Estimated by a model fitted to DFT

1. YB₂(11-20)/Ca(110): ML-r2SCAN+rVV10 work of separation 2.18 J m⁻²
2. hexagonal Co(10-11)/Nb₃Sn(111): ML-r2SCAN+rVV10 work of separation 3.84 J m⁻²
3. TaS₂(0001)/WSe₂(0001): ML-r2SCAN+rVV10 (remark: this method failed a lab check: work of separation) work of separation 0.43 J m⁻²
4. hexagonal Co(0001)/BiNbO₄(010): ML-r2SCAN+rVV10 (remark: this method failed a lab check: work of separation) work of separation 0.57 J m⁻²
5. Pm-3m TmAu(100) on F-43m GaN(110): ML-r2SCAN+rVV10 (remark: this method failed a lab check: work of separation) work of separation 2.79 J m⁻²
6. NbAs₂(001)/WSi₂(001): ML-r2SCAN+rVV10 work of separation 3.52 J m⁻²
7. PtCoO₂(0001)/SnWO₄(010): ML-r2SCAN+rVV10 (remark: this method failed a lab check: work of separation) work of separation 1.85 J m⁻²
8. Pm-3n W(110) on I4/mmm NbPd3(101): ML-r2SCAN+rVV10 work of separation 5.74 J m⁻²
9. Y₃Ge₅(010)/ScNbO₄(010): ML-r2SCAN+rVV10 (remark: this method failed a lab check: work of separation) work of separation 1.22 J m⁻²
10. ZrSi₂(010)/Nb₅Te₄(110): ML-r2SCAN+rVV10 work of separation 1.86 J m⁻²
11. BaB₂Se₆(001)/Li₃Sb(110): ML-r2SCAN+rVV10 work of separation 0.52 J m⁻²
12. P63/mmc NbSe2(0001) on I41/amd Mo2N(001): ML-r2SCAN+rVV10 work of separation 1.99 J m⁻²
13. BaSe₃(101)/Bi₂O₃(10-1): ML-r2SCAN+rVV10 work of separation 0.49 J m⁻²
14. Ti₃SiC₂(0001)/cubic GeTe(111): ML-r2SCAN+rVV10 (remark: this method failed a lab check: work of separation) work of separation 3.05 J m⁻²
15. ZrPtGe(100)/Sc₂C(0001): ML-r2SCAN+rVV10 work of separation 3.38 J m⁻²
16. Ni₃Sn₄(20-1)/TaSi₂(10-11): ML-r2SCAN+rVV10 work of separation 2.62 J m⁻²